Estimates, from a fitted model

Columns: ML-estimated band gap [eV]; ML-estimated bulk modulus B [GPa]; ML-estimated thermal conductivity λ [W/m·K]
BaO₀.₈₃Te₀.₁₇ 3.19 53 1.64
Al₀.₀₇Ga₀.₉₃As (F4̄3m) 1.51 74 14.5
KYZn2Br2O3 5.19 33 1.84
LiZn0.8Cd0.2As 1.20 57 3.41
K₁.₈Rb₀.₂Te 2.43 15 1.54
GaP₀.₂Sb₀.₈ 0.87 64 7.3
Cs3ErCl6 6.82 16 0.67
Li2TeBr5.75Cl0.25 2.42 17 0.460
ZnGe0.25Si0.75N2 4.07 200 11.2
RbGaSe₂ 2.71 24 1.47
SrCd5S6 2.56 57 2.30
RbZn₂PbF₉ 4.77 54 1.51
KMn₂BBr₂O₃ 4.74 29 1.91
LiSb₃(BiO₃)₄ 2.99 60 1.25
Fe₃O₁₉Pd₂Sr₂W₆ 0.79 160 2.67
Mg₀.₁₇Pt₀.₈₃O 0.94 240 9.9